Note: every value here is a machine-learned estimate of the named method's result; none was calculated or measured. Some random noise has been added.

For the segregation energy (minimum dopant energy over interface sites minus its energy within the semiconductor) of a single Te atom replacing Si at the junction of TiOs and Si(111) (remark: an idealized interface), estimated r2SCAN yields -2.1 eV.
The binding energy (cost of moving the two defects far apart, all species neutral) that estimated HSE06 assigns to one Ni atom in place of a host Si atom with P on the Ge sublattice as its nearest neighbour in SiGe, ordered as zinc blende (the real alloy is random) is 1.93 eV.
With exchange and correlation described by estimated r2SCAN, the segregation energy (negative when the best interface site is more stable than a site inside the semiconductor) for an interstitial Ta atom at an interface site in the Mo8P5/Si(111) stack (remark: an idealized interface) is about -2.65 eV.
Modelling a substitutional B atom at the interface of Fe3Si (D03) on Si(111) (remark: an idealized interface) with estimated r2SCAN, one finds that the best-site segregation energy (interface minus semiconductor interior) is 0.03 eV.
Property: defect-pair binding energy; system: the H-on-O substitution next to the H-on-O substitution in Al2O3 (C2/m) (remark: all defects neutral); estimated HSE06 value: -1.5 eV.
The estimated HSE06 value of the association energy (energy released on pairing, with all species neutral) for one Hf atom in an interstitial position adjacent to Y on the Al sublattice in θ-Al2O3 is about 0.1 eV.
The estimated HSE06 functional places the binding energy for the F_i defect and substitutional Ag on the Si site side by side in SiGe, ordered as zinc blende (the real alloy is random) (remark: all defects neutral) at 0.88 eV.
Modelling the vanadium interstitial sitting between the CuGa2 film and the Si(111) surface (remark: an idealized interface) with estimated r2SCAN, one finds that the minimum segregation energy (interface minus semiconductor interior, at the most favourable site) is -0.8 eV.
We report the estimated r2SCAN interfacial segregation energy for the Be-on-Si substitution in the interfacial region of ScSi/Si(111) (remark: an idealized interface) as about -1.7 eV.
Modelling the nearest-neighbour configuration of O on the P sublattice and a single Au interstitial in zinc-blende GaP (remark: all defects neutral) with estimated HSE06, one finds that the defect-pair binding energy is about 1.4 eV.
Estimated r2SCAN+rVV10 predicts the relaxed work of separation for the K(110)/Hf-ended HfB2(0001) (aluminium diboride structure) junction incorporating 7.2 atoms of O per square nanometre (remark: this method has passed no lab check, and failed one on pairs that react) to be 0.6 J/m2.
The predicted film-substrate work of separation (including relaxation, with the impurity remaining on the surface where it is more stable) for Ba(110) bonded to MoC(10-10) (tungsten carbide structure) with B at 2.00 monolayer coverage in between (remark: this method has passed no lab check, and failed one on pairs that react), using estimated r2SCAN+rVV10, is 2.54 J/m2.
Estimated r2SCAN+rVV10 puts the relaxed film-substrate work of separation for a layer of Cu(111) on a substrate of Zr-ended ZrB2(0001) (aluminium diboride structure) with 3.3e14 atoms/cm² of B sandwiched between them (remark: this method has passed no lab check, and failed one on pairs that react) at 4.4 J/m².
Applied to the Cu_i defect as a nearest neighbour of a single Al interstitial in SiGe, ordered as zinc blende (the real alloy is random), estimated HSE06 gives the neutral-state binding energy as 1.0 eV.
In this work, the dopant segregation energy for substitutional In sitting between the AuGa film and the Ge(110) surface (remark: an idealized interface) at the estimated r2SCAN level is -0.6 eV.
The estimated HSE06 value of the binding energy (energy released when two neutral defects form a neutral pair) for substitutional Be on the Ge site and an interstitial Au atom side by side in germanium is 1.0 eV.
